{"formula": "amorphous Si46La23Ni20B11 oxide", "xc": "ML-r²SCAN with HSE06's shift", "remark": "a learned potential made the glass; this method failed a lab check", "estimated Tauc gap energy ET [eV]": 5.64}
{"formula": "Ge35Zr12Te36Se17 glass", "xc": "ML-r²SCAN with HSE06's shift", "remark": "a learned potential made the glass; this method failed a lab check", "estimated Tauc gap energy ET [eV]": 0.75}
{"formula": "Si12Mg4Se84 glass", "xc": "ML-r²SCAN with HSE06's shift", "remark": "a learned potential made the glass; this method failed a lab check", "estimated Tauc gap energy ET [eV]": 1.62}
{"formula": "71WO3–29SiO2 glass (mol%)", "xc": "ML-r²SCAN with HSE06's shift", "remark": "a learned potential made the glass; this method failed a lab check", "estimated Tauc gap energy ET [eV]": 4.12}